ML-r²SCAN+U shifted to the HSE06 gap gives ZrSn2V3As6O24 in #1 an onset of direct absorption at 1 per μm of 2.4 eV. ML-r²SCAN+rVV10 shifted to the HSE06 gap gives MgPTe2S in #12 an onset of direct absorption at 1 per μm of 2.2 eV. ML-r²SCAN+rVV10 shifted to the HSE06 gap predicts that PaCs3S4 in #65 has an onset of direct absorption at 1 per μm of 3.0 eV. ML-r²SCAN+rVV10 shifted to the HSE06 gap gives Au2CuIn3Se6 in #61 an onset of direct absorption at 1 per μm of 1.3 eV. ML-r²SCAN shifted to the HSE06 gap gives ZnHgS2 in #166 an onset of direct absorption at 1 per μm of 2.5 eV. ML-r²SCAN+U shifted to the HSE06 gap predicts that Cr2Ca2KF11 in #139 has an onset of direct absorption at 1 per μm of 6.5 eV. ML-r²SCAN shifted to the HSE06 gap+SOC gives ZrAuRbSe3 in #11 an onset of direct absorption at 1 per μm of 1.0 eV. ML-r²SCAN+U shifted to the HSE06 gap predicts that Cu3MgPb4O12 in #2 has an onset of direct absorption at 1 per μm of 1.7 eV.